Values estimated by a neural network for known or invented materials (not simulated directly).

[ML-r2SCAN+rVV10] V(110)/aluminium diboride-structured ScB2(10−11): interfacial distance = 1.70 Å